ML estimates (not simulated directly):

With ML-r2SCAN, we obtain for the a-SiO₂/a-HfO₂ heterostructure with a ternary oxide interlayer of 75 cation% Rb and 25 cation% Eu (remark: a learned potential made the glass; this method failed a lab check; the HfO2 is largely crystalline) a threshold shift of -1.808 V.